Machine-learning estimates, not calculations

## CuAu-I ordered InGaAs2 (P-4m2), Cu on In's site next to F on As's site, an ordered alloy
surrogate HSE results
complex binding energy (isolated defects minus complex) for Cu<sub>In</sub>′′ + F<sub>As</sub><sup>••</sup> ⇌ (Cu<sub>In</sub>–F<sub>As</sub>)<sup>×</sup>: 1.65 eV

## aluminum nitride (AlN), (Vac<sub>N</sub>–C<sub>Al</sub>) defect complex
surrogate HSE results
remark: shallow levels aren't counted
(4-/3-) CTL above the VBM: 5.56 eV

## wurtzite GaN (P63mc), Hf on Ga's site next to a vacancy of Ga
ML-estimated HSE results
remark: shallow levels aren't counted
(0/1+) CTL below the CBM: 2.41 eV

## 4H-silicon carbide, (Ni<sub>i</sub>–Be<sub>C</sub>) defect complex
estimated HSE results
remark: shallow levels aren't counted
(0/1+) CTL above the VBM: 0.57 eV

## zinc oxide (ZnO), (In<sub>Zn</sub>–Cl<sub>O</sub>) defect complex
surrogate HSE results
complex binding energy (isolated defects minus complex) for E<sub>F</sub> at the VBM: -0.79 eV

## m-hafnium oxide, (Na<sub>i</sub>–As<sub>O</sub>) defect complex
ML-HSE results
remark: shallow levels aren't counted
(0/2+) CTL above the VBM: 2.2 eV

## tetragonal zirconium silicate (ZrSiO<sub>4</sub>) (I4<sub>1</sub>/amd), Ta diffusing interstitially, zircon-type, q = +2
ML-HSE results
migration barrier: 0.54 eV

## alpha-alumina (R-3c), (Cr<sub>i</sub>–Mg<sub>Al</sub>) defect complex
surrogate HSE results
complex binding energy (isolated defects minus complex) for Mg<sub>Al</sub>′ + Cr<sub>i</sub>′ ⇌ (Mg<sub>Al</sub>–Cr<sub>i</sub>)′′: -0.19 eV

## trigonal germanium dioxide (GeO<sub>2</sub>) (P3<sub>1</sub>21), W diffusing interstitially, α-quartz, q = +4
ML-estimated r²SCAN results
migration barrier: 1.57 eV

## cubic tantalum carbide (TaC) (Fm-3m), migration of the Nb<sub>Ta</sub>–Vac<sub>Ta</sub> pair, rock-salt
ML-r²SCAN results
migration barrier: 5.1 eV

## diamond cubic Si (Fd-3m), interstitial Cr next to interstitial H
ML-estimated HSE results
remark: shallow levels aren't counted
(0/1+) CTL below the CBM: 0.9 eV

## monoclinic ZrO2 (P21/c), Sc on Zr's site next to Zn on Zr's site
estimated HSE results
complex binding energy (isolated defects minus complex) for E<sub>F</sub> at the CBM: -0.25 eV